the Ta2O5 (100)/Pd (111) interface was studied in ML-r2SCAN+rVV10 (remark: this method failed a lab check), where its interfacial cleavage energy equals 1.07 J/m2.
the V2C (111)/CuAu (101) interface was studied in ML-r2SCAN+rVV10 (remark: this method failed a lab check), where its interfacial cleavage energy equals 2.94 J/m2.
the WSi2 (001)/CoAl (110) interface was studied in ML-r2SCAN+rVV10 (remark: this method failed a lab check), where its interfacial cleavage energy equals 3.75 J/m2.
Within ML-r2SCAN+rVV10, Ni(001) on Re-ended ReB2(0001) (rhenium diboride structure) (remark: this method failed a lab check) is found to have an interfacial cleavage energy of 5.35 J/m2.
Within ML-r2SCAN+rVV10, the Mo2N (100)/Ir (001) interface (remark: this method failed a lab check) is found to have an interfacial cleavage energy of 4.82 J/m2.
Within ML-r2SCAN+rVV10, the Al-terminated Nb2AlC (0001)/Re (0001) interface (remark: this method failed a lab check) is found to have an interfacial cleavage energy of 4.51 J/m2.
Within ML-r2SCAN+rVV10, the LiCl (110)/Pd (111) interface (remark: this method failed a lab check) is found to have an interfacial cleavage energy of 0.73 J/m2.
the KBr (001)/CuPd (110) interface was studied in ML-r2SCAN+rVV10 (remark: this method failed a lab check), where its interfacial cleavage energy equals 0.58 J/m2.
In(101) on OsO2(110) (rutile structure) was studied in ML-r2SCAN+rVV10 (remark: this method failed a lab check), where its interfacial cleavage energy equals 1.97 J/m2.
Fe(110) on PdSi(111) (MnP structure) was studied in ML-r2SCAN+rVV10 (remark: this method failed a lab check), where its interfacial cleavage energy equals 3.66 J/m2.
Within ML-r2SCAN+rVV10, the Si-terminated Ti3SiC2 (0001)/Ta (110) interface (remark: this method failed a lab check) is found to have an interfacial cleavage energy of 5.00 J/m2.
Within ML-r2SCAN+rVV10, the Y2O3 (110)/Bi (0001) interface (remark: this method failed a lab check) is found to have an interfacial cleavage energy of 0.46 J/m2.